compound	space group	system	functional	remark	result
(Bi₂O₃)₀.₃₀₄(SrO)₀.₅₁₉(P₂O₅)₀.₁₇₈ glass	-	-	ML-r2SCAN+rVV10	a learned potential made the glass	density 5.93 g/cm3
Ga₂Mg₄Zn	R-3m, #166	(10-14) slab	ML-DFT (r2SCAN)	-	surface energy γ 0.73 J/m2
C₃Mo₂Zr₂	R-3m, #166	(01-15) slab	ML-DFT (r2SCAN)	-	surface energy γ 1.88 J/m2
In0.25Al0.4375Ga0.3125Sb/In0.0625Ga0.9375Sb on In0.75Al0.25As(001)	-	-	ML-HSE06 with spin–orbit coupling	this method failed a lab check	conduction band offset ΔE_c (positive if lower in In₀.₂₅Al₀.₄₃₇₅Ga₀.₃₁₂₅Sb) -0.21 eV
O₅ReTm	C222₁, #20	-	ML-PBE0	without LO-TO splitting	maximum zone-center phonon frequency (no LO-TO splitting) 1035 cm-1
Hf₇Mg₁₆O₃₂Tc	P4/mmm, #123	temperature: 300	ML-DFT (r2SCAN)	-	isotope-pure κ_ph at T = 300 K, averaged over directions (BTE, r2SCAN) 9.9 W m-1 K-1
junction between BaHfₓTi₁₋ₓO₃ (x = 0.25) and Ba₀.₅Pb₀.₅Zr₀.₅Sn₀.₅O₃ on SrZrO₃(001)	-	-	an ML model of a dielectric-dependent hybrid with spin–orbit coupling	this method failed a lab check	conduction band offset ΔE_c (positive if lower in BaHf₀.₂₅Ti₀.₇₅O₃) 1.32 eV
ZnAs2	P21/c	C on As's site	ML-r2SCAN with HSE06 band edges	further charges may be stable	ε(-1/0) − E_v 0.04 eV
Ca₄Zn	I4/mmm, #139	-	ML-DFT (r2SCAN)	-	Drude plasma frequency 4.09 eV
YPtSbO6	P-31c	at 300 K	ML-DFT (r2SCAN)	-	isotopically pure κ_ph 14.4 W m-1 K-1
amorphous Zr oxynitride with 43% N	-	-	ML-r2SCAN+rVV10	a learned potential made the glass	formation energy -2.75 eV/atom
Ag₃PuS₃SeSn₂Te₂	P3m1, #156	-	ML-DFT (r2SCAN)	-	bulk modulus K 49.4 GPa